* Bi2 O4 Sn1 (space group P4/ncc, tetragonal), diffusion of interstitial O, ion charge: -2, path: the easiest: ML-r2SCAN on a learned potential's paths migration barrier Em 0.6 eV
* CaO (space group Fm-3m), Ca migration by the interstitial mechanism, charge: 2, path: the easiest: ML-r2SCAN on a learned potential's paths migration barrier Em 0.8 eV
* columbite-type magnesium metaniobate, V_Mg migration, ion charge: 2, path: the easiest: ML-HSE06 on a learned potential's paths migration barrier Em 1.6 eV
* Ca3BiO (space group Pm-3m), Ca migration by the vacancy mechanism, charge: 2, path: the easiest: ML-HSE06 on a learned potential's paths migration barrier Em 0.8 eV
* KRbAl2C4O12 (space group R-3), Al migration by the vacancy mechanism, charge: 3, path: the easiest: ML-r2SCAN on a learned potential's paths migration barrier Em 2.1 eV
* Ge1 Li2 S4 Zn1 (space group I4̄2m, tetragonal), V_Li migration, ion charge: 1, path: the easiest: ML-r2SCAN on a learned potential's paths migration barrier Em 0.7 eV
* TlHoTe2 (space group R-3m), Te migration by the interstitial mechanism, path: the easiest: ML-HSE06 on a learned potential's paths migration barrier Em 0.4 eV
* trimagnesium dinitride (space group Ia3̄, cubic), diffusion of interstitial Mg, ion charge: 2, path: the easiest: ML-HSE06 on a learned potential's paths migration barrier Em 1.6 eV